Formula; Theory; Remark; Formation energy per atom [eV atom⁻¹]
glassy silicon boron oxynitride (Si0.51B0.49O0.77N0.656); ML-r²SCAN+rVV10; a learned potential made the glass; -1.9
amorphous Ta76Al24; ML-r2SCAN; a learned potential made the glass; 0.0
glassy Nb0.53La0.25Ti0.22O2.14; ML-r²SCAN+rVV10; a learned potential made the glass; -3.2
glassy C0.57B0.34Fe0.09 (ρ = 2.945 g/cm³); ML-r²SCAN+rVV10; a learned potential made the glass; 0.5
amorphous Zn60Ga21Al19 oxide; ML-r²SCAN+rVV10; a learned potential made the glass; -2.0
amorphous C44H34Si22 at 2.568 g/cm³; ML-r²SCAN+rVV10; a learned potential made the glass; 0.1
amorphous Co76P20Ti4; ML-r2SCAN; a learned potential made the glass; -0.2
glassy B0.74Ca0.26O1.37; ML-r²SCAN+rVV10; a learned potential made the glass; -2.8
glassy B0.46Ba0.42Ge0.12O1.35; ML-r²SCAN+rVV10; a learned potential made the glass; -2.8
glassy silicon hafnium oxynitride (Si0.52Hf0.48O1.381N0.413); ML-r²SCAN+rVV10; a learned potential made the glass; -2.8
glassy Te0.55Se0.42Ge0.03; ML-r²SCAN+rVV10; a learned potential made the glass; 0.1
amorphous Ta75La10Na9Ba6 oxide; ML-r²SCAN+rVV10; a learned potential made the glass; -3.1
glassy Ti0.38Hf0.37Lu0.17Sc0.08O1.88; ML-r²SCAN+rVV10; a learned potential made the glass; -3.6
glassy Sn0.7Zr0.21Ti0.09Ox; ML-r²SCAN+rVV10; a learned potential made the glass; -2.3
glassy Al0.42Ta0.37Hf0.15Si0.06O1.98; ML-r²SCAN+rVV10; a learned potential made the glass; -3.2
glassy B0.51Si0.45Zr0.04O1.75; ML-r²SCAN+rVV10; a learned potential made the glass; -2.8
glassy Si0.54Zn0.46O1.54; ML-r²SCAN+rVV10; a learned potential made the glass; -2.4
amorphous Fe71N29 at 2.386 g/cm³; ML-r²SCAN+rVV10; a learned potential made the glass; 0.2
amorphous Fe59In30La11 oxide; ML-r²SCAN+rVV10; a learned potential made the glass; -2.2
glassy Ge0.41Si0.3S0.29; ML-r²SCAN+rVV10; a learned potential made the glass; -0.1
amorphous Si60Ge26Al14 oxynitride with 42% N; ML-r²SCAN+rVV10; a learned potential made the glass; -1.8
melt-quenched amorphous Co0.62Fe0.26Hf0.12; ML-r2SCAN; a learned potential made the glass; 0.0
amorphous La47Bi26Mg20Zr7 oxide; ML-r²SCAN+rVV10; a learned potential made the glass; -2.9
glassy silicon zirconium oxynitride (Si0.85Zr0.15O1.455N0.364); ML-r²SCAN+rVV10; a learned potential made the glass; -2.6
melt-quenched amorphous Ni0.76Ta0.24; ML-r2SCAN; a learned potential made the glass; -0.1
glassy Sn0.7W0.19Te0.11O2.19; ML-r²SCAN+rVV10; a learned potential made the glass; -1.8
glassy B7H3 (ρ = 2.110 g/cm³); ML-r²SCAN+rVV10; a learned potential made the glass; 0.1
glassy hafnium lutetium oxynitride (Hf0.68Lu0.32O0.92N0.613); ML-r²SCAN+rVV10; a learned potential made the glass; -2.9
glassy zinc lutetium oxynitride (Zn0.82Lu0.18O0.375N0.477); ML-r²SCAN+rVV10; a learned potential made the glass; -1.1
glassy S0.89Ge0.07Si0.04; ML-r²SCAN+rVV10; a learned potential made the glass; -0.1
melt-quenched amorphous Fe0.86B0.11C0.03; ML-r2SCAN; a learned potential made the glass; 0.1
glassy Si0.34In0.27Hf0.22Zn0.17O1.69; ML-r²SCAN+rVV10; a learned potential made the glass; -2.6